Neural-network predictions for real and hypothetical materials (not calculations):

SnO2N in Pm; ML-HSE06 hybrid DFT; electronic contribution to the dielectric constant 3.3
KTaO3/Sr0.5Ca0.5Sn0.5Ti0.5O3 interface grown on SrTiO3(001); an ML model of a dielectric-dependent hybrid + spin-orbit coupling (remark: this method failed a lab check); valence band offset ΔEv (positive if lower in Sr0.5Ca0.5Sn0.5Ti0.5O3) 0.1 eV
ScSn2 on c-BN(110); ML-r2SCAN meta-GGA; specific interfacial energy 2.7 J m⁻²
YbPd2Al3 in P6/mmm, aluminum vacancy hopping, path: the easiest; ML-r2SCAN on a learned potential's paths; activation barrier for hopping 0.9 eV
Nb4N5 on 4H-SiC(0001); ML-r2SCAN with HSE06 band edges (remark: this method failed a lab check); Schottky barrier to the conduction band 1.3 eV
Ca17H8Se12N2O24 in C2; ML-r2SCAN+rVV10; formation energy per atom -2.2 eV per atom
Nb3In/AlN(10-10) interface; ML-r2SCAN meta-GGA; specific interfacial energy 2.1 J m⁻²
amorphous Si83Al8Ti9 oxide; ML-r2SCAN+rVV10 (remark: a learned potential made the glass); elastic modulus 66 GPa